monolayer BiOCl on Bi(0001) was studied in ML-r2SCAN+rVV10 with HSE06 band edges (remark: this method failed a lab check), where its barrier height ΦBn equals -0.2 eV.